These calculated values have been blurred a little, so none is exact

crystal, space group, case, method, remark, result
zinc-blende GaAs, -, nearest-neighbor pair of a missing As atom and Si substituting for As, approximate HSE06, -, transition level above valence band (0/-2) 0.95 eV
CaF2, Fm-3m, Ca vacancy paired with interstitial F, approximate HSE06, -, -1/-2 charge-state transition energy above the VBM 2.78 eV
cubic CdTe, -, P_Te-V_Cd complex, approximate HSE06, the host may rearrange around P_Te–v_Cd(-1); P_Te–v_Cd can rearrange into a lower defect, thermodynamic charge transition level (-1/-2) from the valence band 0.92 eV
β-Ga2O3, -, F on O's site next to Mg on Ga's site, approximate HSE06, -, thermodynamic charge transition level (+1/0) from the valence band 0.56 eV
diamond (C), -, arsenic on the carbon site paired with germanium on the carbon site, approximate HSE06, As_C–Ge_C(-1) has rearranged away from the named sites; the host may rearrange around As_C–Ge_C(-1), E(+1/-1) − E_VBM 3.84 eV
baddeleyite (ZrO2), -, V_O vacancy, approximate HSE06, at or just beyond a band edge in HSE06, ε(-1/-2) − E_V 5.69 eV
α-Al2O3, -, Ge_Al substitution next to a Mg_Al substitution, approximate HSE06, -, E(+1/0) − E_VBM 0.39 eV
zinc-blende BAs, -, vacancy of B next to interstitial H, approximate HSE06, -, -1/-2 charge-state transition energy above the VBM 1.93 eV
wurtzite AlN, -, 1NN complex of Y substituting for Al with an empty Al lattice site, approximate HSE06, Y_Al–v_Al can rearrange into a lower defect, -2/-3 level relative to the VBM 2.88 eV
α-quartz SiO2, -, complex of a single S atom replacing O and a single Ge atom replacing Si at nearest-neighbour separation, approximate HSE06, -, +1/0 thermodynamic level (from VBM) 1.74 eV
"Hf0.5Zr0.5O2 in hafnia's polar orthorhombic form, with Hf and Zr in alternate (001) planes", -, Al in place of one Hf atom paired with F substituting for O, approximate HSE06, -, thermodynamic charge transition level (+1/0) from the valence band 1.01 eV
wurtzite GaN, -, Ca on the Ga sublattice paired with the Zn_Ga substitutional defect at nearest-neighbour distance, approximate HSE06, the host may rearrange around Ca_Ga–Zn_Ga(+1), transition level above valence band (+1/-1) 0.75 eV
Si-I, -, nearest-neighbour configuration of Mn at an interstitial site and B occupying one Si site, approximate HSE06, -, transition level above valence band (+1/0) 0.79 eV
4H-SiC, -, As-on-Si substitution next to a single O atom replacing C, approximate HSE06, -, +3/+2 ionization level above the VBM 0.58 eV